Output of a DFT surrogate for real and hypothetical materials.

Cs2Li3FeO4 (space group Ibam) by ML-r²SCAN → electron effective mass m* 21.0 m0